Machine-learning estimates, not calculations

[ML-estimated HSE06] β-Si3N4, V_N–Hf_Si complex: binding energy (positive if they attract) (Hf_Si(0) + v_N(0) → Hf_Si–v_N(0)) = 1.78 eV
[ML-estimated HSE06] C-type Y2O3, V_O–In_Y complex (remark: shallow levels aren't counted): transition level above valence band (+2/+1) = 3.16 eV